Estimated by a model fitted to DFT

baddeleyite-type HfO2, nearest-neighbor pair of Fe replacing a Hf atom and C in place of one O atom / surrogate HSE06 / complex binding energy, C_O(+2) + Fe_Hf(-1) → C_O–Fe_Hf(+1) 2.69 eV
4H-SiC in P63mc, substitutional B on the Si site immediately neighbouring Pt occupying one Si site / ML-HSE06 / binding energy for B_Si(-1) + Pt_Si(0) → B_Si–Pt_Si(-1) 0.26 eV
α-quartz SiO2, Li_i interstitial next to interstitial sodium / surrogate HSE06 / binding energy of the complex formed via Li_i(+1) + Na_i(+1) → Li_i–Na_i(+2) -1.1 eV
wurtzite GaN in P63mc, W_Ga-Li_i complex / ML-HSE06 / binding energy for E_F pinned at the valence band's top -1.36 eV
β-Ga2O3 in C2/m, Nb occupying one Ga site as a nearest neighbour of the F_O substitutional defect / estimated HSE06 / binding energy with pair and constituents neutral 0.02 eV